At the ML-HSE06 level, Li vacancy in Li3Be2(PO4)F4 (R3) (remark: further charges may be stable) shows a transition level above valence band (0/-1) of 1.1 eV.
At the ML-r²SCAN with HSE06 band edges level, C_As in VRuAs (F-43m) (remark: further charges may be stable) shows a transition level above valence band (0/-1) of 0.3 eV.